Estimates for ideal, clean interfaces

We ran estimated r2SCAN+rVV10 on R-3 MnTiO3(10-14) on P2/c Lu2WO6(101) and found that its work of separation (WoS) is 1.87 J/m^2.

When CaIn2P2(10-10) [P6_3/mmc] covered by KZnF3(110) [Pm-3m] is calculated with estimated r2SCAN+rVV10, the work of separation (WoS) is 0.45 J/m^2.

When ZnO(0001)A [P6_3mc] covered by Ta4AlC3(0001) [P6_3/mmc] is calculated with estimated r2SCAN+rVV10 (remark: this method failed a lab check: work of separation), the work of separation (WoS) is 4.11 J/m^2.

We ran estimated r2SCAN+rVV10 on Fm-3m Yb(100) on Pnma Ru2Si(001) and found that its work of separation (WoS) is 2.75 J/m^2.

When Ge2Sb2Te5(0001) [P-3m1] covered by MgCl2(0001) [P-3m1] is calculated with estimated r2SCAN+rVV10, the work of separation (WoS) is 0.19 J/m^2.

We ran estimated r2SCAN+rVV10 on Y2Ge2O7(001) [P4_32_12] covered by Ta2Se(001) [P4/nmm] (remark: this method failed a lab check: work of separation) and found that its work of separation (WoS) is 0.42 J/m^2.

We ran estimated r2SCAN+rVV10 on Mg2Si(111) [Fm-3m] covered by PdHg(110) [P4/mmm] (remark: this method failed a lab check: work of separation) and found that its work of separation (WoS) is 1.63 J/m^2.

When C(111) [Fd-3m] covered by TaNi3(001) [Pmmn] is calculated with estimated r2SCAN+rVV10 (remark: this method failed a lab check: work of separation), the work of separation (WoS) is 5.15 J/m^2.

When Ge2Sb2Te5(0001) [P-3m1] covered by Nb3Te(100) [Pm-3n] is calculated with estimated r2SCAN+rVV10 (remark: this method failed a lab check: work of separation), the work of separation (WoS) is 2.14 J/m^2.

When SrAs(10-10) [P-62m] covered by KSnAs(10-10) [P6_3mc] is calculated with estimated r2SCAN+rVV10, the work of separation (WoS) is 0.79 J/m^2.

We ran estimated r2SCAN+rVV10 on Im-3m W(110) on Pm-3m MgAg(111) and found that its work of separation (WoS) is 3.12 J/m^2.

When Sc3InN(111) [Pm-3m] covered by Yb(111) [Fm-3m] is calculated with estimated r2SCAN+rVV10, the work of separation (WoS) is 2.22 J/m^2.

When KLuS2(10-14) [R-3m] covered by Bi2O2Te(103) [I4/mmm] is calculated with estimated r2SCAN+rVV10, the work of separation (WoS) is 0.94 J/m^2.

We ran estimated r2SCAN+rVV10 on ZrSiS(001) [P4/nmm] covered by LaCd(110) [Pm-3m] and found that its work of separation (WoS) is 1.43 J/m^2.

When Cs2HgO2(001) [I4/mmm] covered by MoO2(001) [P4_2/mnm] is calculated with estimated r2SCAN+rVV10 (remark: this method failed a lab check: work of separation), the work of separation (WoS) is 0.47 J/m^2.

When AlSb(100) [F-43m] covered by CuCrO2(1-102) [R-3m] is calculated with estimated r2SCAN+rVV10, the work of separation (WoS) is 1.31 J/m^2.